Estimates from a network trained on simulations for real and hypothetical materials:

crystal & symmetry & system & functional & remark & result \\
\hline
TiAl(101) on ZrC(001) (rock salt structure) & - & - & ML-r²SCAN+rVV10 & this method failed a lab check & ideal work of separation (W_sep) 2.63 J/m^2 \\
Fd-3m ZnAl2O4(100) on F-43m AgI(110) & - & - & ML-r²SCAN+rVV10 with HSE06 band edges & - & valence band discontinuity ΔEv (positive if higher in the film) -2.64 eV \\
AlN2Ti2 & Cmc21 & (100) face & ML-DFT (r2SCAN) & - & surface energy per unit area 1.86 J/m^2 \\
amorphous SiO2/HfO2 with a mixed-oxide dipole layer (75% Ga, 25% Ge) & - & - & ML-DFT (r2SCAN) & a learned potential made the glass; this method failed a lab check; the HfO2 is largely crystalline & threshold voltage shift 0.111 V \\
LiMgO4Rh & Imma & - & ML-r²SCAN+U & without LO-TO splitting & highest-frequency Γ mode without LO–TO splitting 684 cm-1 \\
cesium metaborate & Pnma & - & ML-DFT (r2SCAN) & - & B0 27.7 GPa \\
AgGdS2 & P41212 & - & ML-hybrid DFT (HSE06) & - & predicted bandgap 2.62 eV \\
Br3Cs2O2Rb5 & I4/mmm & - & ML-DFT (r2SCAN) & - & Tr(κL)/3 of the isotopically pure material at room temperature (BTE, r2SCAN functional) 0.49 W/(m·K) \\
YAl0.5Sc0.5O3/KSbO3 on LSAT(001) & - & - & an ML model of a dielectric-dependent hybrid + SOC & this method failed a lab check & conduction band discontinuity ΔEc (positive if higher in the second layer) -4.04 eV \\
Be15FeMg2 & P3m1 & (10-10) face & ML-DFT-PBEsol & - & surface energy per unit area 2.21 J/m^2 \\
B2SeS2 & P-4m2 & (112) surface, from the bulk band edges & ML-DFT (r2SCAN) & - & ionization potential (IP) 5.76 eV \\
AsPSiZn & I212121 & - & ML-DFT (r2SCAN) & - & ε∞ (r2SCAN) 10.1 \\